Surrogate-model predictions

ML-r²SCAN+rVV10 gives a film of Fm3̄m InTe(100) on Pm3̄m FeCo(110) a separation work of 1.8 J m-2.

ML-r²SCAN+rVV10 predicts that a film of I4/mmm OsAl₂(001) on F4̄3m InAs(100) has a separation work of 1.8 J m-2.

ML-r²SCAN+rVV10 predicts that a film of I4/mmm Ca₄As₂O(001) on Pnma BaH₂(011) has a separation work of 0.8 J m-2.

ML-r²SCAN+rVV10 gives a film of P6̄m2 WN(101̄0) on Fm3̄m SnTe(100) (remark: this method failed a lab check: work of separation) a separation work of 0.5 J m-2.

ML-r²SCAN+rVV10 gives a film of Pm3̄m TiRe(100) on Cmcm Zr₃AlN(001) a separation work of 5.4 J m-2.

ML-r²SCAN+rVV10 predicts that a film of Pm3̄m YbHg(100) on P6̄m2 WN(101̄0) has a separation work of 2.5 J m-2.

ML-r²SCAN+rVV10 predicts that a film of I4/mmm Bi₂O₂Se(101) on R3̄m Bi₂Te₂S(0001) has a separation work of 0.3 J m-2.

ML-r²SCAN+rVV10 gives P21/m Ta2Se3(10-1) on R-3m NaTlO2(10-14) (remark: this method failed a lab check: work of separation) a separation work of 1 J m-2.

ML-r²SCAN+rVV10 predicts that a film of Fm3̄m NbC(100) on Fd3̄m LaMg₂(111) has a separation work of 2.1 J m-2.

ML-r²SCAN+rVV10 gives P63/mmc TiSe(10-10) on Pbca ZnAs(100) (remark: this method failed a lab check: work of separation) a separation work of 0.8 J m-2.

ML-r²SCAN+rVV10 predicts that a film of I4/mmm TaNi₂(001) on Pnma NiSi(111) has a separation work of 4.1 J m-2.

ML-r²SCAN+rVV10 predicts that a film of P6/mmm ZrB₂(112̄0) on Fm3̄m CaS(100) (remark: this method failed a lab check: work of separation) has a separation work of 1 J m-2.

ML-r²SCAN+rVV10 predicts that a film of P4/nmm HfSiS(001) on Pnma ScAlO₃(001) (remark: this method failed a lab check: work of separation) has a separation work of 0.6 J m-2.

ML-r²SCAN+rVV10 gives a film of I4/mmm TiAl₃(101) on Pm3̄m LaZn(100) a separation work of 2.9 J m-2.

ML-r²SCAN+rVV10 predicts that a film of Fm3̄m Co(100) on Fd3̄m Co₃O₄(100) (remark: this method failed a lab check: work of separation) has a separation work of 3.3 J m-2.

ML-r²SCAN+rVV10 predicts that a film of Pm3̄m HoHg(111) on Pnnm In₄Te₃(010) (remark: this method failed a lab check: work of separation) has a separation work of 1.7 J m-2.

ML-r²SCAN+rVV10 gives a film of Pnma SrHfO₃(010) on C2/c Ba₂ZnO₃(001) a separation work of 1.7 J m-2.

ML-r²SCAN+rVV10 gives a film of Im3̄m Nb(110) on Fm3̄m GeTe(111) (remark: this method failed a lab check: work of separation) a separation work of 2.7 J m-2.

ML-r²SCAN+rVV10 gives a film of Pmn2₁ WTe₂(001) on F4̄3m SiC(111)B (remark: this method failed a lab check: work of separation) a separation work of 0.8 J m-2.

ML-r²SCAN+rVV10 predicts that Ru(0001)/Pb-terminated tetragonal perovskite-structured PbTiO₃(100) (remark: this method failed a lab check: a work of adhesion's change between two substrates) has an ideal work of separation (W_sep) of 1.1 J m-2.

ML-r²SCAN+rVV10 predicts that P-3m1 MgAl2C2(10-11) on P-3m1 Tm2O2S(0001) has a separation work of 1.6 J m-2.

ML-r²SCAN+rVV10 gives a film of P4/mmm TiAl(110) on Fm3̄m Au(110) a separation work of 3.3 J m-2.

ML-r²SCAN+rVV10 predicts that a film of R3̄m CaCN₂(011̄2) on Pnma YCuS₂(100) has a separation work of 0.5 J m-2.

ML-r²SCAN+rVV10 gives Sb(0001) on Mo2C(111) (ζ-Fe2N structure) (remark: this method has passed no lab check, and failed one on pairs that react) an ideal work of separation (W_sep) of 1.8 J m-2.